Surrogate-model predictions

Q: What does surrogate HSE06 give for a Ni_In substitution paired with a Se_O substitution in bixbyite In2O3?
A: The binding energy at E_F = the conduction band's bottom is 0.71 eV.

Q: What does ML-HSE06 give for B on the Hf sublattice directly beside one Al atom in place of a host Hf atom in monoclinic HfO2?
A: The binding energy (attraction positive) for Al_Hf(-1) + B_Hf(-1) → Al_Hf–B_Hf(-2) is 0.32 eV.

Task: estimate the estimated HSE06 result for a complex of the Li_i defect and the O vacancy at nearest-neighbour separation in Hf0.5Zr0.5O2 in hafnia's polar orthorhombic form, with Hf and Zr in alternate (001) planes.
Answer: pair binding energy for a Fermi level at the conduction band's bottom 0.98 eV

Q: What does ML-predicted HSE06 give for a N interstitial beside a H atom at an interstitial site in quartz (SiO2) (P3221)?
A: The binding energy for H_i(+1) + N_i(0) → H_i–N_i(+1) is 1.15 eV.

Task: estimate the estimated HSE06 result for one As atom in place of a host O atom in the first coordination shell of an extra O atom between lattice sites in β-Ga2O3 (C2/m).
Answer: energy gain upon As_O(-1) + O_i(0) → As_O–O_i(-1) 0.85 eV

Task: estimate the ML-estimated HSE06 result for C on the Se site next to an O_Se substitution in bulk 2H-WSe2.
Answer: defect-pair binding energy for C_Se(-2) + O_Se(0) → C_Se–O_Se(-2) 0.01 eV

Task: estimate the ML-estimated HSE06 result for interstitial F with the Cl interstitial as its nearest neighbour in silicon.
Answer: neutral complex dissociation energy 1.94 eV

Task: estimate the estimated HSE06 result for a single B atom replacing C and the Cu_i defect side by side in C (Fd-3m).
Answer: binding energy (attraction positive) for B_C(-1) + Cu_i(+1) → B_C–Cu_i(0) 1.64 eV